We used a machine-learned model to estimate what the named method would give for every value below; these are not calculations or measurements. Some random noise has been added.

The surrogate HSE06 data give the incremental interstitial binding energy for a vacancy decorated with four Be on adjacent substitutional sites in silicon with an interstitial C atom attached (remark: all defects neutral) as about 2.35 eV.
With the surrogate HSE06 functional, the neutral complex binding energy for an extra H atom between lattice sites immediately neighbouring Ba on the Si sublattice in silicon works out to 2.4 eV.
The pair binding energy (energy of the isolated neutral defects minus that of the neutral pair) that surrogate HSE06 assigns to the Fe interstitial adjacent to a single Sb atom replacing Ge in SiGe is 0.5 eV.
For the nearest-neighbour configuration of the Y-on-Ge substitution and the Ca-on-Ge substitution in germanium, the binding energy (drop in energy from two distant neutral defects to one neutral pair) at the surrogate HSE06 level of theory is 2.33 eV.
The surrogate HSE06 result for the defect-defect binding energy of the O_i defect as a nearest neighbour of Cd at a site normally held by Ge in germanium (remark: all defects neutral) is about 0.6 eV.
